Estimates from a network trained on simulations for known or invented materials.

| Compound | Space group | Case | Functional | Remark | Result |
|---|---|---|---|---|---|
| NiSi64 | R-3m | As on Si's site | an ML model of the study of a defect (r²SCAN, against HSE06's band edges) | further charges may be stable | defect formation energy (DFE) with EF at the center of the band gap, under defect-favoring growth conditions 0.45 eV |
| BaV(PO4)2 | P-1 | (101) surface, from the bulk band edges | ML-DFT-HSE06 | - | ionization potential 8.00 eV |
| KMn(O2)2 | P-1 | - | ML-PBE0 | - | static dielectric constant κ 5.36 |
| Ag2InGaSe4 | I-4 | neutral Se vacancy, Se-rich | ML-r²SCAN+rVV10 | - | E_f 2.22 eV |
| cubic Y₆LuSbSe₇ | F4̄3m | vacancy-mediated Se self-diffusion, path: the easiest | ML-r²SCAN on a learned potential's paths | - | diffusion barrier 2.27 eV |
| monoclinic C₆H₈Au₅N₃O₁₁S₂ | C2/m | - | ML-r²SCAN+rVV10 | - | electron effective mass m* 1.20 m_0 |
| orthorhombic YSc₃S(103) | Pnma | - | ML-r²SCAN+rVV10 | - | γ_surf 1.33 J m-2 |
| triclinic C₈H₁₀ClNO₃ | P1̄ | - | ML-DD-r²SCANH | - | estimated E_gap 5.52 eV |
| tetragonal AlRhLuSi₂(101) | P4/nmm | - | ML-DFT-r2SCAN | - | work function Φ 3.66 eV |
| Rb2Zr(BO3)2 | C2 | - | ML-DFT-r2SCAN | - | effective mass of holes 2.81 m_0 |
| cubic Ru₃BaP₃ | Pm3̄n | - | ML-DFT-r2SCAN | - | estimated E_gap 0.00 eV |
| In₀.₅Al₀.₅As₀.₅₆₂₅Sb₀.₄₃₇₅/In₀.₅₆₂₅Al₀.₄₃₇₅P heterojunction, pseudomorphic on In₀.₈₇₅Al₀.₁₂₅As(110) | - | - | ML-HSE06 + spin-orbit coupling | this method failed a lab check | band offset VBM(first layer) − VBM(second layer) 0.57 eV |
| interface between Ir(001) and MgWO₄(010) | - | - | ML-r²SCAN+rVV10 | this method failed a lab check | work of separation W_sep 0.91 J m-2 |
| cubic Mg₅Ru₂₄ | I4̄3m | - | ML-DFT-r2SCAN | - | shear modulus of elasticity 99 GPa |
| Hf3ZrRh2 | P4/mmm | - | ML-DFT-r2SCAN | - | estimated E_gap 0.00 eV |
| Ca36C11Se18F | C2 | - | ML-HSEsol | - | estimated E_gap 0.36 eV |
| Li4Zn(PO4)2 | P21/c | - | ML-DFT-r2SCAN | - | bulk modulus 65 GPa |
| La2Sc2SnGeO | C2/m | - | ML-DFT-r2SCAN | - | heat of formation -1.61 eV per atom |
| Sr2HgO2I2 | C2/m | - | ML-r²SCAN+rVV10 | - | heat of formation -2.04 eV per atom |
| interface between Al(001) and Nb₂O₅(111) | - | - | ML-r²SCAN+rVV10 | this method failed a lab check | work of separation W_sep 1.13 J m-2 |
| orthorhombic Hf₂Zn₄Si₃Sn₂N₁₂(110) | Pna2₁ | from the bulk band edges | ML-DFT-r2SCAN | - | ionization potential 5.63 eV |
| orthorhombic Sr₃P₂O₈ | Cmce | temperature: 300 | ML-DFT-r2SCAN | - | isotropic average of the lattice thermal conductivity tensor at 300 K without isotopic disorder (phonon Boltzmann equation, r2SCAN meta-GGA) 1.80 W/m·K |
| tetragonal Pb₉GeO₁₁ | P4 | - | ML-r²SCAN+rVV10 | - | effective mass of holes 2.26 m_0 |
| triclinic C₁₅H₁₀Cu₄O₂ | P1̄ | - | ML-r²SCAN+rVV10 | - | estimated E_gap 1.44 eV |
| NbB on 6H-SiC(000-1) | - | - | ML-DFT-r2SCAN | - | specific interfacial energy 2.79 J m-2 |
| orthorhombic Bi₃KO₄Cl₂ | Amm2 | - | ML-DFT-r2SCAN | - | electron effective mass m* 0.52 m_0 |
| monoclinic Rb₂B₁₂H₁₂ | C2/c | - | ML-DFT-HSE06 | - | estimated E_gap 6.74 eV |
| amorphous iron-hafnium-gallium (73 at.% Fe, 15 at.% Hf and 12 at.% Ga) | - | - | ML-DFT-r2SCAN | a learned potential made the glass; the modulus is about 15% above a fully relaxed glass's | elastic modulus (E) 127 GPa |
| triclinic RuNaRb₂F₆(010) | P1̄ | from the bulk band edges | ML-DFT-HSE06 | - | ionization potential 5.47 eV |
| hexagonal InZnY₃F₁₂ | P6₃/mmc | - | ML-DFT-r2SCAN | - | shear modulus of elasticity 29.1 GPa |
| cubic Li₂Se(110) deposited on tetragonal Cu₂ZnSnSe₄(100) | - | - | ML-r²SCAN+rVV10 with HSE06 band edges | - | band offset VBM(film) − VBM(substrate) -0.75 eV |
| orthorhombic Co₂Ca₂GeC | Immm | - | ML-DFT-r2SCAN | - | estimated E_gap 0.00 eV |